Surrogate-model predictions for possibly hypothetical materials (not calculations).

Within ML-r2SCAN+rVV10, Fm-3m BaO(100) on P63/mcm Ti5Si3(10-11) (remark: this method failed a lab check) is found to have an interface separation energy of 1.81 J m-2.
Within ML-r2SCAN+rVV10, the cubic ScPdSb(110)/fcc Cu(110) interface, fit 3 (remark: this method failed a lab check) is found to have an interface separation energy of 2.46 J m-2.
the β-Mo2N(001)/triclinic In4Sn3O12(001) interface was studied in ML-r2SCAN+rVV10 (remark: this method failed a lab check), where its interface separation energy equals 2.57 J m-2.
Cmcm KCuO2(010) on I-42d CuPN2(101) was studied in ML-r2SCAN+rVV10 (remark: this method failed a lab check), where its interface separation energy equals 0.81 J m-2.
Within ML-r2SCAN+rVV10, the rhombohedral YOF(01-12)/orthorhombic AlInN2(010) [wurtzite (10-10)] interface, fit 2 (remark: this method failed a lab check) is found to have an interface separation energy of 1.13 J m-2.
Within ML-r2SCAN+rVV10, the tetragonal BaWO4(001)/cubic Ge(100) interface, fit 2 (remark: this method failed a lab check) is found to have an interface separation energy of 0.61 J m-2.
Within ML-r2SCAN+rVV10, the cubic Ir(110)/hexagonal InGaO3(0001) interface (remark: this method failed a lab check) is found to have an interface separation energy of 1.76 J m-2.
Within ML-r2SCAN+rVV10, the rock-salt PaN(110)/tetragonal BaTe3(001) interface (remark: this method failed a lab check) is found to have an interface separation energy of 2.05 J m-2.
Within ML-r2SCAN+rVV10, the tetragonal MoSi2(001)/cubic InAs(100) interface (remark: this method failed a lab check) is found to have an interface separation energy of 1.77 J m-2.
Within ML-r2SCAN+rVV10, the cubic BaF2(110)/tetragonal Pb2ZrTiO6(110) [perovskite (100)] interface (remark: this method failed a lab check) is found to have an interface separation energy of 1.13 J m-2.
Within ML-r2SCAN+rVV10, the L-Mg2NF(001)/tetragonal Pr2O2Te(101) interface (remark: this method failed a lab check) is found to have an interface separation energy of 0.98 J m-2.
Within ML-r2SCAN+rVV10, the orthorhombic LiB3O5(100)/trigonal ZrS2(0001) interface (remark: this method failed a lab check) is found to have an interface separation energy of 0.24 J m-2.
Within ML-r2SCAN+rVV10, the monoclinic ZnWO4(111)/rhombohedral BaTiO3(11-20) interface (remark: this method failed a lab check) is found to have an interface separation energy of 1.31 J m-2.
the tetragonal Mo3B2(201)/hexagonal WC(10-10) interface was studied in ML-r2SCAN+rVV10 (remark: this method failed a lab check), where its interface separation energy equals 5.09 J m-2.
Within ML-r2SCAN+rVV10, the orthorhombic In4Te3(010)/tetragonal ZnGeAs2(101) interface (remark: this method failed a lab check) is found to have an interface separation energy of 0.54 J m-2.
the hexagonal Hf3Al3C5(0001)/monoclinic ZrSe3(001) interface was studied in ML-r2SCAN+rVV10 (remark: this method failed a lab check), where its interface separation energy equals 2.02 J m-2.
the cubic LiBr(110)/rock-salt KH(100) interface was studied in ML-r2SCAN+rVV10 (remark: this method failed a lab check), where its interface separation energy equals 0.33 J m-2.
Within ML-r2SCAN+rVV10, P43212 ZnP2(001) on Im-3m Fe(110) (remark: this method failed a lab check) is found to have an interface separation energy of 2.23 J m-2.
Within ML-r2SCAN+rVV10, the HfO2(010) [Pbca]/cubic SrSe(100) interface (remark: this method failed a lab check) is found to have an interface separation energy of 0.98 J m-2.
Within ML-r2SCAN+rVV10, the orthorhombic MoP2(010)/monoclinic NbAs2(10-1) interface, fit 4 (remark: this method failed a lab check) is found to have an interface separation energy of 1.15 J m-2.
Within ML-r2SCAN+rVV10, the rock-salt NdN(100)/rock-salt MgO(100) interface (remark: this method failed a lab check) is found to have an interface separation energy of 0.64 J m-2.
the bcc Li(110)/hexagonal Ti(10-10) interface was studied in ML-r2SCAN+rVV10 (remark: this method failed a lab check), where its interface separation energy equals 1.95 J m-2.
Within ML-r2SCAN+rVV10, the tetragonal InGaAs2(112) [zincblende (110)]/cubic Cs2TeCl6(110) interface (remark: this method failed a lab check) is found to have an interface separation energy of 0.32 J m-2.
the cubic CoSi(100)/TiSi2(010) [Fddd] interface was studied in ML-r2SCAN+rVV10 (remark: this method failed a lab check), where its interface separation energy equals 3.38 J m-2.